A fitted model's guesses for known or invented materials (not first-principles results):

Zr<sub>5</sub>Ge<sub>3</sub>/gallium phosphide (110) interface | ML-r²SCAN | interfacial energy σ: 0.13 J m-2
titanium nitride/InGaAs<sub>2</sub>(110) interface | ML-r²SCAN | interfacial energy σ: 1.82 J m-2
diyttrium carbide/6H-SiC(000-1) interface | ML-r²SCAN | interfacial energy σ: 0.98 J m-2
dicobalt silicide/InAlP<sub>2</sub>(001) interface | ML-r²SCAN | interfacial energy σ: 1.30 J m-2
Ir<sub>2</sub>Si/aluminum arsenide (001) interface | ML-r²SCAN | interfacial energy σ: 0.81 J m-2
Y<sub>5</sub>Si<sub>3</sub>/c-BN(001) interface | ML-r²SCAN | interfacial energy σ: 2.82 J m-2
LaOs<sub>2</sub>/gallium nitride (0001) interface | ML-r²SCAN | interfacial energy σ: 0.43 J m-2
NiAs on BeTe(110) | ML-r²SCAN | interfacial energy σ: 1.05 J m-2
yttrium dodecaboride/beryllium telluride (110) interface | ML-r²SCAN | interfacial energy σ: 1.69 J m-2
PtZn/aluminum phosphide (001) interface | ML-r²SCAN | interfacial energy σ: 0.72 J m-2
Sc<sub>3</sub>CoC<sub>4</sub>/gallium arsenide (001) interface | ML-r²SCAN | interfacial energy σ: -0.25 J m-2
ScRu on BP(001) | ML-r²SCAN | interfacial energy σ: 0.12 J m-2
TiNi2Ga on α-Ga2O3(0001) | ML-r²SCAN | interfacial energy σ: -0.36 J m-2
FeCo<sub>2</sub>Si/4H-SiC(0001) interface | ML-r²SCAN | interfacial energy σ: 3.03 J m-2
α-FeSi<sub>2</sub>/aluminum phosphide (001) interface | ML-r²SCAN | interfacial energy σ: 1.71 J m-2
TiAl3 on GaN(0001) | ML-r²SCAN | interfacial energy σ: -0.90 J m-2